ML-RPBE gives the LiTa2B6 (0001) surface [P6/mmm, #191] an adsorption energy of CO calculated with the RPBE functional of -1.21 eV.
ML-DFT (r2SCAN) gives melt-quenched amorphous (Y2O3)0.593(La2O3)0.177(SiO2)0.23 (remark: a learned potential made the glass) a predicted band gap including tail states of 4.11 eV.
ML-r²SCAN+rVV10 predicts that glassy Si–Zr–La–O (27 at.% Si, 4.1 at.% Zr, 2.7 at.% La and 66.2 at.% O) (remark: a learned potential made the glass) has a formation energy per atom of -3.10 eV/atom.
ML-hybrid DFT (HSE06) gives Tl3BS3 [P2_1/m, #11] a predicted energy gap of 1.64 eV.